## SrCuP (P213)
ML-HSE06 results
predicted Eg (direct): 1.3 eV

## triclinic Pu2Zr4Mo3W2 (#2)
ML-r²SCAN results
E_coh with spin-orbit coupling: 5.6 eV per atom

## tetragonal Cs2KZn2F7 (#139)
ML-r2SCAN + SOC results
spin-splitting energy ΔE (VB): 0.0 meV

## orthorhombic Y3BO3N2 (#57), absolute temperature 300 K
ML-r²SCAN results
κL: 6 W/m-K